{"formula": "Co7Ga2Be", "sg": "Cmcm, No. 63", "xc": "ML-DFT-r2SCAN", "saturation magnetisation μ_0M_s [T]": 1.09}
{"formula": "NaBi(SO4)2", "sg": "P21/m", "xc": "ML-DD-r2SCANH with spin-orbit coupling", "energy by which the lowest direct gap exceeds the band gap with the DD-r2SCANH functional [eV]": 0.07}
{"formula": "Dy2BS4", "sg": "Pnma, No. 62", "xc": "ML-HSE06+D3", "remark": "4f moments left out", "net magnetization [μB/atom]": 0.00}
{"formula": "Sr3Au8", "sg": "Immm", "xc": "ML-DFT-r2SCAN", "absorption cross section per particle volume (C_abs/V) for a small sphere immersed in water, 700 to 1350 nm [μm²/μm³]": 8.1}
{"formula": "Mg4TiN4", "sg": "Pmm2, No. 25", "xc": "ML-r2SCAN shifted to the HSE06 gap", "refractive index in the long-wavelength limit": 2.3}
{"formula": "tetragonal spinel zinc orthogermanate(110) surface", "xc": "ML-DFT-r2SCAN", "direction-averaged surface stress (tensile positive) [N/m]": 0.8}
{"formula": "Nd4BiSe2", "sg": "Cmcm, No. 63", "xc": "ML-DFT-r2SCAN", "stiffness coefficient c11 [GPa]": 101}
{"formula": "MgNiIn4", "sg": "Pmma, No. 51", "xc": "ML-DFT-r2SCAN", "interband part of Im ε(ω) at a photon energy of 5 eV": 3.6}